Estimated by a model fitted to DFT

Q: What does ML-r2SCAN+rVV10 give for ScAl3(110)/cubic ZrO2(110) (remark: this method failed a lab check: work of separation)?
A: The work of separation is 1.6 J/m².